Estimated by a model fitted to DFT

CdTe (space group F-43m), Ti migration by the interstitial mechanism, zinc-blende, charge +1 by estimated HSE06 hybrid DFT → migration barrier 0.8 eV
3C-SiC, migration of the vanadium interstitial, singly positive by ML-r2SCAN meta-GGA → migration barrier 2.77 eV
bixbyite Y2O3, migration of the Na interstitial, singly positive by ML-HSE06 hybrid DFT → migration barrier 1.39 eV
fluorite-type CaF2, migration of the Ge interstitial, net charge 0 by surrogate HSE06 hybrid DFT → migration barrier 0.89 eV